A fitted model's guesses (not calculations)

Calculations on the (110) facet of Er$_{4}$BiSb$_{3}$ in Pm-3m with an ML model of the study of adsorption in HSE06 (starting from r2SCAN's structures) yield a HSE06 adsorption energy of H$_{2}$O of -0.95 eV.

Calculations on the (110) surface of Ba7Cu16ScO16 in I-42m with ML-RPBE yield a RPBE adsorption energy of O of 0.47 eV.

With ML-r²SCAN, we obtain for the (01-15) facet of Ce$_{2}$SnTe in R3m a r2SCAN-calculated fluorine adsorption energy ΔE_F of -2.69 eV.

Calculations on the (010) facet of SrNiIn$_{2}$ in Cmcm with ML-RPBE yield a RPBE adsorption energy of O of -0.92 eV.

With ML-r²SCAN, we obtain for the (010) facet of Y$_{5}$Ir$_{2}$Ag$_{2}$ in Cmce a r²SCAN adsorption energy of CO of -2.10 eV.

With ML-RPBE, we obtain for the (001) surface of AlIn12Co2PtRh2 in P4/mmm a RPBE adsorption energy of S of -0.90 eV.

With ML-BEEF-vdW, on RPBE's structures, we obtain for the (100) facet of Zn$_{3}$CdTe$_{4}$ in P-43m a ΔE_CO* (BEEF-vdW) of -0.14 eV.

With an ML model of the study of adsorption in HSE06 (starting from r2SCAN+rVV10's structures), we obtain for the (10-116) surface of Ca14Mn3Ga7Si22 in R-3m a HSE06 ΔE$_{ads}$(S) of -2.11 eV.

Calculations on the (10-1) facet of Cu$_{2}$BeSiSe$_{4}$ in Imm2 with ML-RPBE yield a RPBE adsorption energy of CH$_{3}$ of 0.41 eV.

With ML-r²SCAN, we obtain for the (210) facet of ScAu$_{2}$Zn$_{4}$ in P4$_{2}$/mnm a r2SCAN-calculated chlorine adsorption energy ΔE_Cl of -2.05 eV.

With ML-RPBE, we obtain for the (100) surface of LuS in Fm-3m a RPBE adsorption energy of CO of -0.69 eV.

With ML-RPBE, we obtain for the (10-11) facet of Hf$_{3}$Co$_{2}$RhAl$_{3}$ in P-62m a RPBE adsorption energy of H of -0.77 eV.

With ML-RPBE, we obtain for the (001) facet of Ca$_{3}$Al$_{3}$CuSe$_{3}$O$_{17}$ in P2$_{1}$/m a RPBE adsorption energy of N of 2.36 eV.

With ML-RPBE, we obtain for the (103) facet of SrMgAg$_{2}$ in Pnma a RPBE adsorption energy of O of -1.52 eV.

With an ML model of the study of adsorption in HSE06 (starting from r2SCAN's structures), we obtain for the (010) facet of Ca$_{2}$Ti$_{2}$V$_{4}$Cu$_{12}$Pd$_{6}$O in P1 a HSE06 adsorption energy of HCOO of -2.76 eV.

Calculations on the (301) facet of Co$_{4}$Pt$_{5}$ in I4/mmm with ML-RPBE yield a RPBE adsorption energy of C of 2.27 eV.